1. tetragonal YZrGe (No. 129): ML-r²SCAN, quasi-harmonic to first order α_V/3 at 300 K (r2SCAN) 9.1 ppm/°C
2. Li2Dy3Sc6In3Sn (P-6m2): ML-r²SCAN+rVV10 (remark: 4f levels left out) predicted band-gap energy 0.00 eV
3. tetragonal Rb2Li2TiS4 (No. 132): ML-r²SCAN+rVV10 effective hole mass 1.39 m0
4. GdB6/c-BN (110) interface: ML-r²SCAN with HSE06 band edges (remark: this method failed a lab check; 4f levels left out) electron injection barrier 2.12 eV
5. tetragonal CdSnP2 (No. 122), Er_Cd defect, at the allowed chemical potentials that minimize its formation energy: ML-r²SCAN+rVV10 with HSE06 band edges (remark: further charges may be stable) ΔH_f (E_F = E_VBM + E_g/2) 1.44 eV
6. triclinic ZnTiSiO5 (No. 2): ML-HSE06 predicted band-gap energy 4.65 eV
7. orthorhombic MgY2O4 (No. 74): ML-r2SCAN high-frequency dielectric constant 3.57
8. a-HfO2–crystalline TaAlN2 interface, with 2 interfacial O atoms per nm²: ML-r2SCAN (remark: a learned potential made the glass; this method failed a lab check) Φ_m,eff 4.17 eV
9. tetragonal Nb2Al2GeSbPt13 (No. 123): ML-r2SCAN plasma frequency 2.73 eV
10. Co2Si (101) on a Cu2CdSiS4 (010) substrate: ML-r²SCAN+rVV10 with HSE06 band edges (remark: this method failed a lab check) electron injection barrier 1.22 eV
11. PrOI (001)/TlBiS2 (10-14) junction: ML-r²SCAN+rVV10 (remark: this method failed a lab check) work of separation per unit area 0.27 J/m²
12. Mg12Al4Hg3Pd4Au9 (R3m): ML-r2SCAN plasma frequency 5.46 eV
13. monoclinic CuTaWO7 (No. 15), Se_i defect: an ML model of the study of a defect (r²SCAN, against HSE06's band edges) (remark: further charges may be stable) defect formation energy at mid-gap under the most favorable growth conditions 1.28 eV
14. trigonal LaBe3PdAlSe7 (No. 159), V_Se× defect, selenium chemical potential at its upper limit: ML-r²SCAN+U defect formation enthalpy ΔH_f 2.08 eV
15. rhombohedral Sr6YIn(BO3)6 (No. 148): ML-r2SCAN ε(0) 10.9
16. cubic ScRh2 (No. 227), (111) slab: an ML model of the study of adsorption in HSE06+D4 (starting from r²SCAN+rVV10's structures) E_ads(O) from HSE06+D4 -1.68 eV
17. amorphous Sn54Ni46 oxide: ML-r²SCAN+rVV10 (remark: a learned potential made the glass) energy of formation from the elements -1.69 eV/atom
18. Sm/CdTe (110) interface: ML-r2SCAN interfacial energy σ -2.19 J/m²
19. ZnSnO3 (Pm-3m): ML-r²SCAN, quasi-harmonic to first order α_V/3 at 300 K (r2SCAN) 10.9 ppm/°C
20. SeGeSn (C2/m), Ge and Se on each other's sites, charge: 0: ML-r2SCAN total energy change on exchanging the positions of two nearby atoms 1.24 eV
21. Zr5Al3C (10-10)/Ge2Sb2Te5 (0001) junction: ML-r²SCAN+rVV10 (remark: this method failed a lab check) work of separation per unit area 1.47 J/m²
22. Rh(001) on YVO4(100) (zircon structure): ML-r²SCAN+rVV10 with HSE06 band edges electron injection barrier 0.68 eV
23. Al3AsP2 (Cmc21), P vacancy, in the growth that favours it most: ML-r²SCAN with HSE06 band edges (remark: further charges may be stable) ΔH_f (E_F = E_VBM + E_g/2) 2.65 eV
24. rhombohedral Zr3MgZn4 (No. 166), (0001) slab: ML-RPBE OH adsorption energy using the revised PBE functional of Hammer, Hansen and Nørskov -1.49 eV